film of Co(0001) on Li₃PO₄(010)
functional: ML-r²SCAN+rVV10 with HSE06 band edges
electron barrier: 4.31 eV